These calculated values have been blurred a little, so none is exact.

Result for a film of ZnSiAs2(110) on Sb2S3(100), approximate r²SCAN+rVV10 with HSE06 band edges level, conduction band offset (ZnSiAs2 relative to Sb2S3): 0.75 eV.
The approximate r²SCAN+rVV10 with HSE06 band edges prediction for the conduction band offset (GeO2 relative to CdAs2) of P3121 GeO2(10-10) on I4122 CdAs2(110) is 2.3 eV.
For a film of PrOI(001) on ZrOS(100) (remark: 4f levels left out), the conduction band offset (PrOI relative to ZrOS) at the approximate r²SCAN+rVV10 with HSE06 band edges level of theory is about -1.1 eV.
In the case of a film of TlBiS2(0001) on MnTe(0001), the conduction band offset (TlBiS2 relative to MnTe) from approximate r²SCAN+rVV10 with HSE06 band edges is about -0.2 eV.
Method: approximate r²SCAN+rVV10 with HSE06 band edges; property: conduction band offset (CaHI relative to Ba3V2O8); structure: a film of CaHI(001) on Ba3V2O8(01-12); value: -1.23 eV.
The approximate r²SCAN+rVV10 with HSE06 band edges conduction band offset (MgF2 relative to MgB4) for a film of MgF2(101) on MgB4(001) is 2.12 eV.
Using approximate r²SCAN+rVV10 with HSE06 band edges, we find that the conduction band offset (InSe relative to CaI2) for a film of InSe(0001) (P63/mmc) on CaI2(0001) is about -1.82 eV.
For the conduction band offset (CuInTe2 relative to RbPrSe2) for a film of CuInTe2(110) on RbPrSe2(10-14) (remark: 4f levels left out), the approximate r²SCAN+rVV10 with HSE06 band edges value is about 0.08 eV.
The predicted conduction band offset (Cu3VS4 relative to MgPdF6) for a film of Cu3VS4(110) on MgPdF6(01-12), using approximate r²SCAN+rVV10 with HSE06 band edges, is about 1.0 eV.
Here the conduction band offset (CaS relative to GeO2) for a film of CaS(100) on tetragonal GeO2(100) is given by approximate r²SCAN+rVV10 with HSE06 band edges as about 3.04 eV.
